Surrogate-model predictions

a Ni₂Ge(001) [Pnma]/Cu₃Ge(100) [Pmmn] stack was studied in surrogate r2SCAN+rVV10, where its work per unit area to separate the interface into two free surfaces equals 3.06 J/m2.